compound; symmetry; system; theory; remark; result
Sn2Li2ZrS5; C2/m; at 300 K; ML-r²SCAN; -; lattice thermal conductivity κ_l in the absence of isotopic disorder 1.08 W/m-K
rhombohedral La₂IrCu₃; R-3m; (01-15) facet; ML-r²SCAN; -; work function 2.81 eV
rhombohedral LaSi₂; R-3m; (10-11) facet; ML-r²SCAN; -; work function 3.29 eV
orthorhombic Sr₃PtZn₃; Imm2; -; ML-r²SCAN; -; bare plasma frequency ω_pl 3.70 eV
triclinic MgZn₉Cu₂O₁₂; P1; -; ML-r²SCAN; -; high-frequency dielectric constant 4.61
Te-Si-As-Se glass (33 at.% Si, 18 at.% As and 11 at.% Se, balance Te); -; -; ML-r²SCAN+rVV10; a learned potential made the glass; mass density 4.18 g cm⁻³
trigonal NiV₂S₄; P-3m1; (0001) facet; ML-r²SCAN+rVV10; -; work function 6.13 eV
As-Se-Ge glass (35 at.% Se and 10 at.% Ge, balance As); -; -; an ML model of a learned potential; -; mass density 4.36 g cm⁻³
InAlAs₂(001) contacted by BaSi₆; -; -; ML-r²SCAN; -; interfacial energy γ -0.63 J m-2
trigonal ScCrTeO₆; P-31c; -; ML-GGA-PBEsol; -; B_0 175 GPa
Ba6V3Ga2FeO18; Cc; at 300 K; ML-r²SCAN+U; -; lattice thermal conductivity κ_l in the absence of isotopic disorder 1.15 W/m-K
crystalline HfTa/ZrO₂ gate stack; -; -; ML-r²SCAN; a learned potential made the glass; W_sep (unrelaxed) 4.24 J m-2